Compound  Symmetry  Case  Functional  Energy to exchange two nearby atoms [eV]
Al3Ni2Nd  P6/mmm  single Al ↔ Ni site swap, charge: 0  ML-DFT-r2SCAN  0.94
gallium telluride  R3m  single Ga ↔ Te site swap, charge: 0  ML-r²SCAN+rVV10  2.88
SiP4Se8  F-43m  single P ↔ Si site swap, charge: 0  ML-r²SCAN+rVV10  0.83
PdRu2Ge  Fm-3m  single Ge ↔ Pd site swap, charge: 0  ML-DFT-r2SCAN  0.57
ordered AgSe0.5S0.5  Cm  single S ↔ Ag site swap, charge: 0  ML-DFT-r2SCAN  1.70
Ba3SrLi8O16  Cc  Li and Ba on each other's sites, charge: 0  ML-DFT-r2SCAN  1.78
VMgLiO4  Cmcm  single Mg ↔ V site swap, charge: 0  ML-DFT-r2SCAN  4.37
ZnAlPdNi  F-43m  single Al ↔ Ni site swap, charge: 0  ML-DFT-r2SCAN  0.77
Pm2Zn2CdTe3S3  P-1  Cd and Zn on each other's sites, charge: 0  ML-r²SCAN+rVV10  0.03
NiZn8Mn3Ca3Sr  Imma  single Sr ↔ Ca site swap, charge: 0  ML-DFT-r2SCAN  0.01
Li3KGeO4  P-1  single K ↔ Ge site swap, charge: 0  ML-DFT-r2SCAN  4.77
Ge23RuO48  C2  Ge and Ru on each other's sites, charge: 0  ML-DFT-r2SCAN  0.91
In2Ba4Te2Se5  P4/mbm  single Ba ↔ In site swap, charge: 0  ML-r²SCAN+rVV10  3.34
Y4Ga2O9  P21/c  Ga and Y on each other's sites, charge: 0  ML-DFT-r2SCAN  2.29
Pt3La3O11  Pn-3  single Pt ↔ La site swap, charge: 0  ML-DFT-r2SCAN  4.07
CoNb  Pm-3m  single Co ↔ Nb site swap, charge: 0  ML-DFT-r2SCAN  1.79
Be2VN3  Cmce  Be and V on each other's sites, charge: 0  ML-DFT-r2SCAN  1.95
AlTa2C  P63/mmc  single Al ↔ Ta site swap, charge: 0  ML-DFT-r2SCAN  2.48
YV  Cmcm  single Y ↔ V site swap, charge: 0  ML-DFT-r2SCAN  1.73
Ag2Rh  Fm-3m  single Rh ↔ Ag site swap, charge: 0  ML-DFT-r2SCAN  0.20
VPdO4  C2/m  single Pd ↔ V site swap, charge: 0  ML-r²SCAN+U  1.08
Cu5Zr2S7  Cc  Cu and Zr on each other's sites, charge: 0  ML-DFT-r2SCAN  1.33
scandium tantalate  P622  single Ta ↔ Sc site swap, charge: 0  ML-r²SCAN+U  0.95
Co3La2Ge5  Ibam  single Ge ↔ Co site swap, charge: 0  ML-DFT-r2SCAN  1.26